Estimated by a model fitted to DFT

According to ML-r2SCAN+rVV10, cubic AuZn(111) on cubic NaCl(110) (remark: this method failed a lab check: work of separation) has a separation work of 0.46 J/m^2.
At the ML-r2SCAN+rVV10 level, hexagonal Zr₅Si₃(101̄1) on cubic Nb(110) shows a separation work of 3.69 J/m^2.